Estimated by a model fitted to DFT

surrogate r2SCAN+rVV10 run on YGa2(0001)/Pt(111) stack finished: work of separation = 4.52 J/m²
surrogate r2SCAN+rVV10 run on P-6m2 WN(10-10) on Pm-3m KNiF3(100) (remark: this method failed a lab check: work of separation) finished: work of separation = 1.14 J/m²
surrogate r2SCAN+rVV10 run on HfIr3(100)/Ba4Sb2O(001) stack (remark: this method failed a lab check: work of separation) finished: work of separation = 1.97 J/m²
surrogate r2SCAN+rVV10 run on V3B4(110)/Zr2Si(101) stack finished: work of separation = 3.71 J/m²